# Output of a DFT surrogate for known or invented materials

ML-DFT (r2SCAN) predicts that the (1 0 0) face of Ga1 Sn1 Zr4 (P4/mcc) has an E_vac − EF of 3.83 eV.
ML-r²SCAN+rVV10 gives KCaPSe4 (P21/m) a formation energy from the elements of -1.13 eV per atom.
ML-r²SCAN+rVV10 with HSE06 band edges gives a Ce(111)/YAlO3(100) stack an n-SBH of 2.39 eV.
ML-DFT (r2SCAN) gives the (3 0 1) face of Cd1 N2 Sr2 (I4/mmm) a specific surface energy of 0.64 J/m^2.